Compound; Symmetry; Case; Functional; Result
WGa26As27; F-43m; (100) surface; ML-RPBE; adsorption energy of N by RPBE 0.76 eV
TcMo11Ir14; R-3; -; ML-r²SCAN; bulk modulus 342 GPa
R-3c AlF3(0001) on Fd-3m MgAl2O4(111); -; -; ML-r²SCAN+rVV10 with HSE06 band edges; valence offset (film less substrate) -4.52 eV
Nb4Rb2KO12; Pc; -; ML-r²SCAN; hole mass 3.9 m_e